Surrogate-model predictions

Crystal & Space group & Case & Theory & Remark & Result \\
\hline
rock-salt magnesia & - & defect pair of a sulfur-for-oxygen substitution and a hafnium-for-magnesium substitution (S$_\text{O}$–Hf$_\text{Mg}$) & surrogate HSE06 hybrid DFT & shallow levels aren't counted & trap level E$_t$ − E$_v$ (2+/1+) 5.12 eV \\
monoclinic hafnium dioxide & No. 14 & defect pair of a manganese-for-hafnium substitution and a carbon-for-oxygen substitution (Mn$_\text{Hf}$–C$_\text{O}$) & estimated HSE06 hybrid DFT & - & complex binding energy (isolated defects minus complex) for C$_\text{O}^{••••••}$ + Mn$_\text{Hf}$′ -> (C$_\text{O}$–Mn$_\text{Hf}$)$^{•••••}$ 2.76 eV \\
fluorite calcium difluoride & - & defect pair of an yttrium-for-calcium substitution and a germanium-for-calcium substitution (Y$_\text{Ca}$–Ge$_\text{Ca}$) & ML-predicted HSE06 hybrid DFT & - & complex binding energy (isolated defects minus complex) for Ge$_\text{Ca}^{×}$ + Y$_\text{Ca}^{•}$ -> (Ge$_\text{Ca}$–Y$_\text{Ca}$)$^{•}$ 0.16 eV \\
ZB gallium(III) arsenide & - & defect pair of a zirconium-for-gallium substitution and a gallium-on-arsenic antisite (Zr$_\text{Ga}$–Ga$_\text{As}$) & estimated HSE06 hybrid DFT & - & complex binding energy (isolated defects minus complex) for Fermi energy at mid-gap 0.88 eV \\
beta-Ga2O3 & C2/m & Na on Ga's site next to P on Ga's site & ML-HSE06 hybrid DFT & - & complex binding energy (isolated defects minus complex) for neutral pair from neutral constituents 6.85 eV \\
cuprite (dicopper oxide) & - & defect pair of a gallium-for-oxygen substitution and a beryllium-for-copper substitution (Ga$_\text{O}$–Be$_\text{Cu}$) & ML-HSE06 hybrid DFT & - & complex binding energy (isolated defects minus complex) for Fermi energy at mid-gap 1.56 eV \\
2H-molybdenum(IV) sulfide & - & defect pair of chlorine in an interstitial position and an oxygen-for-sulfur substitution (Cl$_\text{i}$–O$_\text{S}$) & surrogate HSE06 hybrid DFT & - & complex binding energy (isolated defects minus complex) for O$_\text{S}^{×}$ + Cl$_\text{i}^{•}$ -> (O$_\text{S}$–Cl$_\text{i}$)$^{•}$ 0.62 eV \\
alpha-quartz germanium oxide & No. 152 & defect pair of cobalt in an interstitial position and an yttrium-for-germanium substitution (Co$_\text{i}$–Y$_\text{Ge}$) & ML-HSE06 hybrid DFT & - & complex binding energy (isolated defects minus complex) for Y$_\text{Ge}$′ + Co$_\text{i}^{•}$ -> (Y$_\text{Ge}$–Co$_\text{i}$)$^{×}$ 1.25 eV \\